formula, symmetry, method, maximum thickness-shear electromechanical coupling coefficient k² [%]
AgCdGaTeSe2, P1, ML-r²SCAN, 1.5
Ca7MgMo8O32, "I-4, tetragonal", ML-r²SCAN, 0.5
PtH5C2AsO3, "Cc, monoclinic", ML-r2SCAN+rVV10 and r2SCAN, 5.3
SrLaNSe, "R3m, rhombohedral", ML-r2SCAN+rVV10 and r2SCAN, 7.1